# Approximate values from a learned model for possibly hypothetical materials (not simulated directly)

Calculations on ZrV3Cr3Ge3 (I4/mmm) with ML-r2SCAN yield a reflectance (650 nm) of 53.8 %.
Calculations on tetragonal Zr2CdTl (P4/mmm, no. 123) with ML-r2SCAN yield a reflectance (650 nm) of 48.4 %.
With ML-r2SCAN, we obtain for the (10-13) surface plane of trigonal Cu6C5N (P3m1, no. 156) a tensile surface stress averaged over directions of 0.82 N/m.
With ML-r²SCAN shifted to the HSE06 gap, we obtain for trigonal BaCrTeO6 (P312, no. 149) a refractive index at long wavelengths of 1.91.